Estimates for ideal, clean interfaces

## cubic silver(111) deposited on cubic lithium iodide (111)
surrogate r2SCAN+rVV10 results
remark: this method failed a lab check: work of separation
work per unit area to separate the interface into two free surfaces: 0.45 J m-2

## P-3m1 ZrTe2(0001) on Fm-3m Na2O(111)
surrogate r2SCAN+rVV10 results
remark: this method failed a lab check: work of separation
work per unit area to separate the interface into two free surfaces: 0.42 J m-2

## tetragonal Hf3Te2(001) deposited on tungsten(100) (Im-3m)
surrogate r2SCAN+rVV10 results
work per unit area to separate the interface into two free surfaces: 1.87 J m-2

## tetragonal Ba2Nb5O9(001) deposited on trigonal Ba5Ta4O15(0001)
surrogate r2SCAN+rVV10 results
remark: this method failed a lab check: work of separation
work per unit area to separate the interface into two free surfaces: 1.03 J m-2